tetragonal Mg$_{2}$Fe (I4/mmm)
functional: ML-HSE06
predicted band gap: 0.00 eV

orthorhombic LaSrTa$_{2}$O$_{7}$H (Ama2)
functional: ML-GW (G0W0@r2SCAN)
predicted band gap: 4.28 eV

rhombohedral SnLa$_{2}$Te (R$\bar{3}$m)
functional: ML-HSE06
predicted band gap: 0.00 eV

P10H10GeCl2N2 (P21/c)
functional: ML-HSE06
predicted band gap: 3.47 eV

triclinic SnZn$_{7}$Cd$_{4}$Mg$_{4}$Se$_{16}$ (P1)
functional: ML-HSEsol
predicted band gap: 1.39 eV

rhombohedral Zr$_{3}$Sr$_{3}$Ba$_{3}$Br$_{3}$N$_{7}$ (R3)
functional: ML-HSE06
predicted band gap: 2.47 eV

triclinic Nb$_{3}$Ta$_{2}$As$_{3}$P$_{2}$O$_{20}$ (P$\bar{1}$)
functional: ML-HSE06
predicted band gap: 3.37 eV

RbAuSe (Cmcm)
functional: ML-HSE06 with spin-orbit coupling
predicted band gap: 2.70 eV

monoclinic Ag$_{3}$ThYNa$_{2}$S$_{6}$ (P2$_{1}$)
functional: ML-HSE06
predicted band gap: 2.56 eV

tetragonal ThAl$_{4}$C$_{4}$ (P4/nbm)
functional: ML-HSE06
predicted band gap: 0.65 eV

triclinic CrMgGd$_{2}$O$_{6}$ (P$\bar{1}$)
functional: ML-HSE06
predicted band gap: 2.43 eV

monoclinic K$_{3}$SiS$_{3}$ (C2/m)
functional: ML-HSE06
predicted band gap: 3.91 eV